Machine-learning estimates, not calculations

| formula | method | remark | work of separation W_sep [J/m²] |
|---|---|---|---|
| ThNi2(10-10) on an AgScSe2(10-12) substrate | surrogate r2SCAN+rVV10 | this method failed a lab check: work of separation | 2.03 |
| P4/nmm CaHI(001) on Fm-3m ThO2(111) | surrogate r2SCAN+rVV10 | - | 0.29 |
| Bi2O2Se(103) on a TmOI(001) substrate | surrogate r2SCAN+rVV10 | - | 0.32 |
| Cu(111) on a zinc-blende BN(100) substrate | surrogate r2SCAN+rVV10 | this method failed a lab check: work of separation | 2.05 |